Estimates from a network trained on simulations for known or invented materials.

a trigonal MgI2(01-11)/orthorhombic BaH2(100) stack was studied in ML-r2SCAN+rVV10, where its shortest nearest-neighbor distance across the interface equals 1.87 Å.

Within ML-r2SCAN+rVV10, a delafossite PtCoO2(01-12)/monoclinic LaTaO4(001) stack is found to have a shortest nearest-neighbor distance across the interface of 1.91 Å.

Within ML-r2SCAN+rVV10, a cubic ZnS(110)/tetragonal CoPt(001) stack is found to have a shortest nearest-neighbor distance across the interface of 2.29 Å.

a cubic ScNiSb(100)/tetragonal CdSnP2(100) stack was studied in ML-r2SCAN+rVV10, where its shortest nearest-neighbor distance across the interface equals 2.15 Å.

a tetragonal NbAs(101)/orthorhombic BaI2(001) stack was studied in ML-r2SCAN+rVV10, where its shortest nearest-neighbor distance across the interface equals 2.87 Å.

a fcc Pt(100)/orthorhombic BiVO4(010) stack was studied in ML-r2SCAN+rVV10, where its shortest nearest-neighbor distance across the interface equals 2.05 Å.

Within ML-r2SCAN+rVV10, a tetragonal NbAs(001)/trigonal BiPO4(10-10) stack is found to have a shortest nearest-neighbor distance across the interface of 2.04 Å.

a hexagonal TaB2(10-11)/cubic ScAl3(100) stack was studied in ML-r2SCAN+rVV10, where its shortest nearest-neighbor distance across the interface equals 2.21 Å.

Fm-3m Au(100) on C2/c Bi2Se3O10(110) was studied in ML-r2SCAN+rVV10, where its shortest nearest-neighbor distance across the interface equals 2.38 Å.

Within ML-r2SCAN+rVV10, a tetragonal TiAl(101)/orthorhombic GeSe(001) stack is found to have a shortest nearest-neighbor distance across the interface of 2.46 Å.

an AlB2-type YSi2(10-11)/cubic LaMg2(111) stack was studied in ML-r2SCAN+rVV10, where its shortest nearest-neighbor distance across the interface equals 2.70 Å.

Within ML-r2SCAN+rVV10, a rhombohedral As(0001)/hexagonal MnSb(10-10) stack is found to have a shortest nearest-neighbor distance across the interface of 2.67 Å.

Within ML-r2SCAN+rVV10, a cubic LuS(100)/rock-salt LiF(100) stack is found to have a shortest nearest-neighbor distance across the interface of 2.41 Å.

Within ML-r2SCAN+rVV10, P-3m1 Co2AlSi2(0001) on P42/mnm TaO2(110), fit 3 is found to have a shortest nearest-neighbor distance across the interface of 1.73 Å.

Fd-3m La2Zr2O7(110) on Pnma PtSi(011) was studied in ML-r2SCAN+rVV10, where its shortest nearest-neighbor distance across the interface equals 1.65 Å.

P4/mmm MnIr(112) on Pnma CaSnO3(001) was studied in ML-r2SCAN+rVV10, where its shortest nearest-neighbor distance across the interface equals 1.85 Å.

a rhombohedral RbLuO2(0001)/orthorhombic Rh2O3(001) stack was studied in ML-r2SCAN+rVV10, where its shortest nearest-neighbor distance across the interface equals 2.95 Å.

a zinc-blende ZnTe(110)/hexagonal Mg(0001) stack was studied in ML-r2SCAN+rVV10, where its shortest nearest-neighbor distance across the interface equals 2.64 Å.

Within ML-r2SCAN+rVV10, a TaN(11-20) (P-6m2)/tetragonal Hf5Te4(110) stack is found to have a shortest nearest-neighbor distance across the interface of 2.25 Å.

a bcc Li(100)/olivine-type BeAl2O4(101) stack was studied in ML-r2SCAN+rVV10, where its shortest nearest-neighbor distance across the interface equals 1.80 Å.

a rhombohedral Ga7Te10(01-12)/tetragonal BaHfN2(001) stack was studied in ML-r2SCAN+rVV10, where its shortest nearest-neighbor distance across the interface equals 1.86 Å.

Within ML-r2SCAN+rVV10, Fm-3m Ir(100) on Cmcm Sr3VN3(010), fit 2 is found to have a shortest nearest-neighbor distance across the interface of 2.32 Å.

a rhombohedral PtTe(0001)/tetragonal BaMoO4(101) stack, lattice match 2 was studied in ML-r2SCAN+rVV10, where its shortest nearest-neighbor distance across the interface equals 3.25 Å.

a cubic CaS(100)/cubic RuS2(100) stack was studied in ML-r2SCAN+rVV10, where its shortest nearest-neighbor distance across the interface equals 2.79 Å.